| Crystal | Symmetry | System | Functional | Remark | Result |
|---|---|---|---|---|---|
| Zr3In on ZnSe(001) | - | - | ML-r²SCAN with HSE06 band edges | this method failed a lab check | electron barrier 0.82 eV |
| ZnFe(CO3)2 | P-1, #2 | - | ML-r²SCAN+U | without LO-TO splitting | highest zone-center phonon frequency 1427 cm-1 |
| (11-1)-oriented Y2FeTi3As3 surface | C2/m, #12 | - | ML-r²SCAN | - | work function 3.35 eV |
| Lu5Si3 on CdZnTe2(001) | - | - | ML-r²SCAN with HSE06 band edges | this method failed a lab check | electron barrier 0.40 eV |
| Ba2Th5N8 | Cm, #8 | - | ML-r²SCAN | - | formation energy -1.60 eV/atom |
| Al4C3 | R-3m, #166 | point defect Zn(C) | ML-DD-RSH-CAM | further charges may be stable | transition level above valence band (+1/0) 0.99 eV |
| C2H8NO5P | P21/c | - | ML-r²SCAN+rVV10 | - | hole mass 15.4 m_e |
| film of cubic HoTl(100) on rhombohedral AgScO2(0001) | - | - | ML-r²SCAN+rVV10 | this method failed a lab check | work of separation 4.08 J/m² |
| Sr2Th3O8 | C2/m, #12 | point defect Th(i) | ML-r²SCAN with HSE06 band edges | further charges may be stable | transition level above valence band (0/-1) 5.22 eV |
| (110)-oriented GaNbO4 surface | P-421m, #113 | - | ML-r²SCAN+U | - | ionization energy 7.94 eV |
| Nb2CSe2 (2L) | - | - | ML-r²SCAN+rVV10 | this method failed a lab check | work of separation 0.386 J/m² |
| BaSr2CaPd | P4/mmm, #123 | - | ML-r²SCAN | without LO-TO splitting | highest zone-center phonon frequency 165 cm-1 |
| Ti2AlN on β-Ga2O3(001) | - | - | ML-r²SCAN with HSE06 band edges | this method failed a lab check | electron barrier -0.21 eV |
| CeThS4 | P4/mmm, #123 | S/Th site exchange, charge: 0 | ML-r²SCAN+rVV10 | - | energy to exchange two nearby atoms 5.87 eV |
| amorphous Bi0.6Ga0.4O1.5 on 4H-SiC | - | - | ML-r²SCAN with hybrid band edges | a learned potential made the glass; this method failed a lab check | electron barrier -0.52 eV |
| Ba3MnNpS6 | R-3c, #167 | - | ML-HSE | - | electronic permittivity 5.64 |